{"compound": "InGa on amorphous Al2O3", "method": "ML-DFT-r2SCAN", "remark": "a learned potential made the glass", "unrelaxed work of separation [J/m²]": 0.5}
{"compound": "interface between crystalline TaSiN2 and ZrO2, with 4.5 interfacial O atoms per nm²", "method": "ML-DFT-r2SCAN", "remark": "a learned potential made the glass", "unrelaxed work of separation [J/m²]": 4.9}
{"compound": "crystalline MoTaN2 on amorphous Al2O3", "method": "ML-DFT-r2SCAN", "remark": "a learned potential made the glass", "unrelaxed work of separation [J/m²]": 1.2}
{"compound": "interface between largely disordered Ni3Hf and ZrO2", "method": "ML-DFT-r2SCAN", "remark": "a learned potential made the glass", "unrelaxed work of separation [J/m²]": 3.8}
{"compound": "Ru3Tl on amorphous HfSiO4 with 2 O/nm² between them", "method": "ML-DFT-r2SCAN", "remark": "a learned potential made the glass", "unrelaxed work of separation [J/m²]": 0.9}
{"compound": "interface between Mo3Ga and Al2O3", "method": "ML-DFT-r2SCAN", "remark": "a learned potential made the glass", "unrelaxed work of separation [J/m²]": 1.2}
{"compound": "interface between Lu3Zn and HfO2", "method": "ML-DFT-r2SCAN", "remark": "a learned potential made the glass", "unrelaxed work of separation [J/m²]": 4.0}
{"compound": "interface between largely disordered Lu and ZrO2", "method": "ML-DFT-r2SCAN", "remark": "a learned potential made the glass", "unrelaxed work of separation [J/m²]": 5.5}